Output of a DFT surrogate for real and hypothetical materials (not first-principles results)

ML-r2SCAN+rVV10 run on LiZn₂GaO₄ (Pmn2₁), (001) face finished: ionization potential = 6.3 eV